None of the values below was calculated or measured; each is a machine-learned estimate of what the named method would yield. Some random noise has been added.

[estimated HSE06] The binding energy of the complex for neutral defects (positive if bound) for the F_O–Coᵢ center in cubic yttrium(III) oxide (Ia-3) is 0.7 eV.
Based on estimated r2SCAN, the segregation energy for an interstitial Ru atom at the Si(111) face beneath a layer of Pt2Ge (remark: an idealized interface) is estimated at -0.91 eV.
The best-site segregation energy that estimated r2SCAN assigns to CuSe2 on Si(100) with the Ta interstitial at the interface (remark: an idealized interface) is -2.19 eV.
Applied to the Sn(100)/Ni2Si(210) junction incorporating an amount of B equivalent to 0.79 ML (remark: not checked against measurements), estimated r2SCAN gives the relaxed separation energy per unit area as 1.09 J/m².
The entry for a vacancy of Sc next to Nb on Sc's site in cubic Sc2O3 (Ia-3) records the estimated HSE06 binding energy (positive if they attract) (between neutral defects) as about 5.69 eV.
Estimated HSE06 | Cl_O–Te_O in cubic O3Y2 (Ia-3) | pair binding energy (> 0 is attractive) for neutral pair from neutral constituents | -0.38 eV
Checked the estimated HSE06 E$_{b}$ (neutral defects, isolated defects minus complex) for a pair made of tantalum replacing indium and a vacant indium site in ZB InP and got 1.84 eV.
Evaluating the Eb (neutral pair from neutral constituents, positive if bound) for a nearest-neighbor Cᵢ–Nbᵢ pair in Si (elemental silicon) with estimated HSE06 gives 1.5 eV.
For a single Se atom replacing Si at the buried interface of TaC (rock salt)-covered Si(110) (remark: an idealized interface), the estimated r2SCAN energy of segregation (dopant at the optimal interface site minus dopant in the semiconductor) is -2.0 eV.
The entry for Cu(111) deposited over C at 0.78 monolayer coverage on IrO2(101) (remark: this method has passed no lab check, and failed one on pairs that react) records the estimated r2SCAN+rVV10 impurity-modified work of separation as 1.2 J/m².
Applied to the defect in diamond cubic Si (Fd-3m) made by adding a single Sc interstitial to a cluster of four Mg substituted next to a vacancy, estimated HSE06 gives the attachment energy (one extra neutral interstitial joining a neutral cluster, positive if bound) as 2.71 eV.
In estimated r2SCAN, the segregation energy (best interface site versus semiconductor bulk, negative values favour pile-up) associated with Be on a host lattice site at an interface site in the Ni3Ge (Cu3Au type)/Ge(111) stack (remark: an idealized interface) is about -0.75 eV.
Here the dopant segregation energy (positive if the dopant prefers the semiconductor interior to every interface site) for Bi substituting for Si at the junction of Cd (hcp) and Si(100) (remark: an idealized interface) is given by estimated r2SCAN as -1.99 eV.
Entry for a single F interstitial added to the In2V cluster in Ge (remark: all defects neutral): estimated HSE06 interstitial-to-cluster binding energy = 1.8 eV.
Our estimated r2SCAN estimate of the relaxed separation work for the Sr(001)/Zr-terminated ZrB2(0001) stack with Mg at 11.5 atoms per nm² between the layers (remark: not checked against measurements) is 1.0 J/m².
